Approximate values from a learned model:

Co5Ni (Cmmm) | ML-DFT (r2SCAN) | predicted band gap 0.0 eV
Ba7Mn4O15 (P21/c) | ML-r2SCAN+U | hole mass 24 m_e
Y (P63/mmc), dilute Sb solute | ML-DFT (r2SCAN) | heat of solution from its element -2.2 eV
AlGaSb (Al content 18.75%)/In0.625Al0.3125Ga0.0625As heterostructure grown on GaAs(001) | ML-HSE06+SOC (remark: this method failed a lab check) | electron barrier from the first layer into the second -0.3 eV
CaWO4(001) [I41/a]/GeTe(100) [Fm-3m] | ML-r2SCAN+rVV10 with HSE06 band edges | valence offset (film less substrate) -4.4 eV
Zr2Rh on diamond(110) | ML-r2SCAN with HSE06 band edges (remark: this method failed a lab check) | electron barrier 4.4 eV
a-Mg–As–Sb–Te (10 at.% Mg, 25 at.% As, 11 at.% Sb and 54 at.% Te) | ML-DFT (r2SCAN) (remark: a learned potential made the glass) | static dielectric constant 27
YCoW2O8 (P-1), neutral vacancy on the W sublattice, W-rich | ML-DFT (r2SCAN) | defect formation energy 3.0 eV
a-HfScON (27.7 at.% Hf, 15.6 at.% Sc, 13.1 at.% O and 43.7 at.% N) | ML-r2SCAN with HSE06's shift (remark: a learned potential made the glass; this method failed a lab check) | predicted Tauc gap 2.9 eV
Zn4Te3Se (R3m) | ML-hybrid DFT (HSE06) | electronic permittivity 6.9
Ca0.5Pb0.5Zr0.5Ge0.5O3/NaTaO3 heterostructure grown on BaSn0.25Ti0.75O3(001) | an ML model of a dielectric-dependent hybrid+SOC (remark: this method failed a lab check) | hole barrier from the first layer into the second 1.0 eV
Cd2HgZn2Se5 (I-4m2), (001) surface | ML-r2SCAN+rVV10 | ionization energy 5.7 eV